# Approximate values from a learned model for materials that may not exist

## Nb₂S₉ (niobium sulfide) (space group P1̄), (010) face
ML-r²SCAN+rVV10 results
estimated surface gap: 1.4 eV